Neural-network predictions (not simulated directly):

We ran ML-r2SCAN with hybrid band edges on amorphous TaO1.52N0.65/GaN (remark: a learned potential made the glass; this method failed a lab check) and found that its band offset CBM(Ta1O1.52N0.65) − CBM(GaN) is 0.60 eV.
When amorphous Ga2Ca2O5/GaN is calculated with ML-r2SCAN with hybrid band edges (remark: a learned potential made the glass; this method failed a lab check), the band offset CBM(Ga2Ca2O5) − CBM(GaN) is 0.91 eV.